Formula  Symmetry  Theory  Hole DOS mass m$_{dh}$ [mₑ]
Ba$_{3}$SiAs$_{4}$  Pnma  ML-r²SCAN+rVV10  1.69
Ba$_{2}$MnZrTe$_{5}$ (barium manganese zirconium telluride)  Cmc2$_{1}$  ML-r²SCAN+rVV10  1.37
Cs$_{2}$SiS$_{3}$  C2/m  ML-r²SCAN+rVV10  4.9
Ag3AsBr2F6  No. 12  ML-r²SCAN  2.14
CoCO$_{3}$F  P$\bar{1}$  ML-r²SCAN+U+rVV10  10.2
Rb2BaNiF6  Fm-3m  ML-r²SCAN+U  27.9
Ca$_{2}$P$_{7}$Cl  P2$_{1}$/m  ML-r²SCAN+rVV10  1.72
Fr$_{4}$CsF$_{5}$ (francium cesium fluoride)  I4/m  ML-r²SCAN  8.6